The numbers that follow are not calculations or measurements: all are machine-learned estimates of what the specified method would give. Some random noise has been added.

If ML-DFT (r2SCAN) is used for In on the Si sublattice at the interface of Si(110) with an overlayer of W (remark: an idealized interface), the resulting solute segregation energy (energy with the dopant at its preferred interface site less that with it in the semiconductor) is -0.9 eV.
Applied to an interstitial Sc atom sitting between the LaGa2 film and the Si(110) surface (remark: an idealized interface), ML-DFT (r2SCAN) gives the segregation energy (energy change on moving the dopant from inside the semiconductor to its most stable interface site) as -1.7 eV.
In the ML-DFT (r2SCAN) description of the Al_Si substitutional defect placed at the Y-on-Si(111) interface (remark: an idealized interface), the interface segregation energy (referenced to the dopant inside the semiconductor, negative if the best interface site attracts it) is -1.0 eV.
If ML-DFT (r2SCAN) is used for the N-on-Ge substitution at an interface site in the PtSi/Ge(110) stack (remark: an idealized interface), the resulting segregation energy per atom (most stable interface position minus a position inside the semiconductor) is about -1.91 eV.
The ML-DFT (r2SCAN) prediction for the segregation energy of an interface between Be and Si(110) containing In substituting for Si (remark: an idealized interface) is -1.49 eV.
The interfacial dopant segregation energy that ML-DFT (r2SCAN) assigns to substitutional Al at the Si(110) face beneath a layer of BaGe6 (remark: an idealized interface) is about -0.37 eV.
For the segregation energy per dopant atom of a single W interstitial at the interface of Ti3Pt5 on Si(111) (remark: an idealized interface), ML-DFT (r2SCAN) yields about -2.28 eV.
The segregation energy (final minus initial energy as the dopant leaves the semiconductor interior for the best interface site) that ML-DFT (r2SCAN) assigns to an interstitial Nb atom at the interface between PtSn and Si(110) (remark: an idealized interface) is about -1.8 eV.
Turning to the Yb/SiGe(100) heterointerface hosting a single S interstitial (remark: an idealized interface), the ML-DFT (r2SCAN) segregation energy per dopant atom amounts to -7.0 eV.
